Output of a DFT surrogate for known or invented materials (not simulated directly):

Formula; Symmetry; System; Theory; Remark; Acceptor ionization energy (0/-1) [eV]
hexagonal YSi₂N₃; P6₃22, no. 182; Y on the N site; ML-r2SCAN with HSE06 band edges; further charges may be stable; 1.84
triclinic SrSb₂F₁₂; P1̄, no. 2; vacancy on the F sublattice; ML-r2SCAN+rVV10 with HSE06 band edges; further charges may be stable; 5.37
HgRe2O8; P-3m1; O vacancy; ML-DD-RSH-CAM; further charges may be stable; 5.49
orthorhombic Ba₂Ge; Pnma, no. 62; Sc incorporated on the Ba sublattice; ML-r2SCAN with HSE06 band edges; further charges may be stable; 0.49